ML estimates for materials that may not exist:

compound & symmetry & method & remark & result \\
\hline
BaLuAgSe3 & Cmcm & ML-r2SCAN+rVV10 & - & effective hole mass 0.6 mₑ \\
Ge16H14O10 & P-1 & ML-r2SCAN+rVV10 & - & electron effective mass m* 1.3 mₑ \\
a-YO1.29N0.14 deposited on GaN & - & ML-r2SCAN with hybrid band edges & a learned potential made the glass; this method failed a lab check & conduction band offset (Y1O1.29N0.14 relative to GaN) 1.2 eV \\
Ca4Ti2Sc3N9 & P2/m & ML-r2SCAN meta-GGA & - & compression modulus 145 GPa \\